Surrogate-model predictions

compound & method & work of separation per unit area [J/m2] \\
\hline
rhombohedral Pd$_{20}$Te$_7$(01$\bar{1}$2)/orthorhombic NiB(111) stack & estimated r2SCAN+rVV10 & 2.5 \\